Surrogate-model predictions

Within surrogate HSE06, the Si-Te pair (Si_Ga–Te_N) in wurtzite GaN (#186) is found to have a pair binding energy ((Si_Ga–Te_N)⁺² from Si_Ga⁺¹ + Te_N⁺¹, isolated defects minus complex) of -0.61 eV.
The Ag-O pair (Ag_Si–O_i) in diamond cubic Si (#227) was studied in surrogate HSE06, where its pair binding energy ((Ag_Si–O_i)⁰ from Ag_Si⁰ + O_i⁰, isolated defects minus complex) equals 0.5 eV.
Within ML-predicted HSE06, the Ga-H pair (Ga_Zn–H_i) in InGaZnO4 (#10) (ordered alloy) is found to have a pair binding energy (Fermi level in the middle of the gap, isolated defects minus complex) of -0.49 eV.
Within estimated HSE06, Re on Ga's site next to interstitial N in β-Ga2O3 (C2/m) is found to have a pair binding energy (Fermi level at the conduction band minimum, isolated defects minus complex) of 0.81 eV.
The W-vacancy pair (W_Hf–V_Zr) in HfZrO4 (#7) (ordered alloy) was studied in ML-estimated HSE06, where its pair binding energy ((W_Hf–V_Zr)⁻⁸ from W_Hf⁻⁴ + V_Zr⁻⁴, isolated defects minus complex) equals -1.33 eV.
The Mo-Se pair (Mo_Ga–Se_As) in zinc blende GaAs (#216) was studied in estimated HSE06, where its pair binding energy ((Mo_Ga–Se_As)⁰ from Mo_Ga⁻¹ + Se_As⁺¹, isolated defects minus complex) equals 0.72 eV.
The Cu-Cl pair (Cu_Zr–Cl_i) in monoclinic ZrO2 (#14) was studied in ML-HSE06, where its pair binding energy ((Cu_Zr–Cl_i)⁺¹ from Cu_Zr⁰ + Cl_i⁺¹, isolated defects minus complex) equals 1.49 eV.
Within surrogate HSE06, the Ga-Ni pair (Ga_P–Ni_i) in zinc blende InP (#216) is found to have a pair binding energy ((Ga_P–Ni_i)⁰ from Ga_P⁰ + Ni_i⁰, isolated defects minus complex) of 0.84 eV.
Al on Hf's site next to Mn on Si's site in HfSiO4 (I41/amd) was studied in ML-HSE06, where its pair binding energy ((Al_Hf–Mn_Si)⁻² from Al_Hf⁻¹ + Mn_Si⁻¹, isolated defects minus complex) equals 0.22 eV.
The In-vacancy pair (In_Ga–V_Ga) in cubic GaP was studied in estimated HSE06, where its pair binding energy ((In_Ga–V_Ga)⁰ from In_Ga⁰ + V_Ga⁰, isolated defects minus complex) equals 0.15 eV.
The B-Cl pair (B_C–Cl_i) in C (#227) was studied in ML-predicted HSE06, where its pair binding energy (Fermi level at the conduction band minimum, isolated defects minus complex) equals -0.16 eV.
The Mn-P pair (Mn_Al–P_N) in wurtzite AlN (#186) was studied in ML-predicted HSE06, where its pair binding energy (neutral pair from neutral constituents, isolated defects minus complex) equals 0.84 eV.
The Lu-vacancy pair (Lu_Hf–V_O) in HfO2 (#29) was studied in ML-HSE06, where its pair binding energy (neutral pair from neutral constituents, isolated defects minus complex) equals 3.82 eV.
Within ML-estimated HSE06, the Cl-F pair (Cl_O–F_i) in argutite (GeO2) is found to have a pair binding energy ((Cl_O–F_i)⁰ from Cl_O⁺¹ + F_i⁻¹, isolated defects minus complex) of 0.8 eV.
The Cd-N pair (Cd_Si–N_C) in 4H-SiC was studied in ML-estimated HSE06, where its pair binding energy ((Cd_Si–N_C)⁰ from Cd_Si⁻¹ + N_C⁺¹, isolated defects minus complex) equals 1.43 eV.
Within ML-HSE06, an interstitial Cu atom next to an interstitial vanadium atom in θ-Al2O3 (#12) is found to have a pair binding energy (Fermi level in the middle of the gap, isolated defects minus complex) of -0.24 eV.
Within ML-predicted HSE06, Mg on Zn's site next to P on O's site in wurtzite ZnO (P63mc) is found to have a pair binding energy (Fermi level in the middle of the gap, isolated defects minus complex) of -0.2 eV.
Within surrogate HSE06, the Cl-Cu pair (Cl_S–Cu_i) in molybdenite (MoS2) (#194) is found to have a pair binding energy (neutral pair from neutral constituents, isolated defects minus complex) of 0.46 eV.
Within surrogate HSE06, Fe on B's site next to Sn on B's site in BN (F-43m) is found to have a pair binding energy ((Fe_B–Sn_B)⁻¹ from Fe_B⁻¹ + Sn_B⁰, isolated defects minus complex) of 1.01 eV.
Within surrogate HSE06, the S-Y pair (S_O–Y_Si) in zircon (ZrSiO4) is found to have a pair binding energy (Fermi level at the valence band maximum, isolated defects minus complex) of 2.31 eV.
The Be-Ca pair (Be_B–Ca_B) in cubic BAs (#216) was studied in ML-estimated HSE06, where its pair binding energy ((Be_B–Ca_B)⁺¹ from Be_B⁻¹ + Ca_B⁺¹ + h⁺, isolated defects minus complex) equals 0.73 eV.
The B-N pair (B_Ge–N_Ge) in zinc blende SiGe (ordered alloy) was studied in estimated HSE06, where its pair binding energy (Fermi level at the conduction band minimum, isolated defects minus complex) equals -0.29 eV.
Within surrogate HSE06, the Ge-Sr pair (Ge_Ca–Sr_Ca) in alpha-CaF2 is found to have a pair binding energy ((Ge_Ca–Sr_Ca)⁺² from Ge_Ca⁺² + Sr_Ca⁰, isolated defects minus complex) of 0.27 eV.
Within surrogate HSE06, the Sn-Li pair (Sn_La–Li_i) in A-type La2O3 is found to have a pair binding energy ((Sn_La–Li_i)⁺² from Sn_La⁺¹ + Li_i⁺¹, isolated defects minus complex) of 0.27 eV.
Within ML-estimated HSE06, S on Ge's site next to Zn on Ge's site in diamond-cubic Ge (Fd-3m) is found to have a pair binding energy ((S_Ge–Zn_Ge)⁰ from S_Ge⁺² + Zn_Ge⁻², isolated defects minus complex) of 1.73 eV.
Within estimated HSE06, the As-P pair (As_In–P_O) in bixbyite In2O3 is found to have a pair binding energy (Fermi level at the conduction band minimum, isolated defects minus complex) of 1.51 eV.
Within surrogate HSE06, Ba on Si's site next to C on Si's site in α-quartz SiO2 (P3221) is found to have a pair binding energy ((Ba_Si–C_Si)⁻¹ from Ba_Si⁻¹ + C_Si⁰, isolated defects minus complex) of 1.89 eV.